Estimated by a model fitted to DFT

{"compound": "film of Pd2Si(11-21) on Ni(100)", "method": "ML-r²SCAN+rVV10", "work of separation [J m⁻²]": 4.08}
{"compound": "film of LaBr3(11-20) on AlP(110)", "method": "ML-r²SCAN+rVV10", "work of separation [J m⁻²]": 0.44}
{"compound": "RuAl(110)/Pd2Si(11−21) stack", "method": "ML-r²SCAN+rVV10", "remark": "this method has passed no lab check, and failed one on pairs that react", "work of separation [J m⁻²]": 3.61}
{"compound": "film of HfH2(101) on CoGe(001)", "method": "ML-r²SCAN+rVV10", "work of separation [J m⁻²]": 3.08}
{"compound": "film of Ir2Si(001) on MgNb2O6(100)", "method": "ML-r²SCAN+rVV10", "remark": "this method failed a lab check: work of separation", "work of separation [J m⁻²]": 1.21}
{"compound": "Pm-3m YbPd(110) on P-4m2 AlGaAs2(001) [zincblende (100)]", "method": "ML-r²SCAN+rVV10", "remark": "this method failed a lab check: work of separation", "work of separation [J m⁻²]": 1.92}
{"compound": "Pm-3m KMgH3(110) on Fm-3m Mg2Sn(110)", "method": "ML-r²SCAN+rVV10", "work of separation [J m⁻²]": 1.05}
{"compound": "film of Sb2S3(100) on TmOI(001)", "method": "ML-r²SCAN+rVV10", "work of separation [J m⁻²]": 0.18}